compound & symmetry & theory & room-temperature resistivity [μΩ-cm] \\
\hline
hexagonal Al$_2$AsO & P6$_3$/mmc, #194 & ML-r²SCAN & 26 \\
cubic YRh$_2$Zn & Fm$\bar{3}$m, #225 & ML-GGA-PBEsol & 11 \\
cubic Zr$_4$C$_3$N & Pm$\bar{3}$m, #221 & ML-r²SCAN & 16 \\
Mg2RhW & Amm2 & ML-r²SCAN & 24 \\
Er3CuAl3Si2 & P-62m & ML-r²SCAN & 33 \\
orthorhombic Mn$_2$NiPt$_5$ & Pbam, #55 & ML-GGA-PBEsol & 10 \\
Nb5Ru3 & I4/mcm & ML-r²SCAN & 58 \\
cubic YPo & Fm$\bar{3}$m, #225 & ML-r²SCAN & 60 \\
LaTa2Ru2 & I4/mmm & ML-r²SCAN & 43 \\
monoclinic Hf$_2$ZrC$_2$ & C2/m, #12 & ML-r²SCAN & 21 \\
tetragonal Mn$_2$NiP & I$\bar{4}$, #82 & ML-r²SCAN & 129 \\
rhombohedral BaPdZnGa & R3m, #160 & ML-GGA-PBEsol & 31 \\